Surrogate-model predictions

zinc-blende GaAs [F-43m], Si on the Ga site next to a Be interstitial; ML-predicted HSE06 (remark: shallow levels aren't counted); +3/+1 level relative to the VBM: 0.49 eV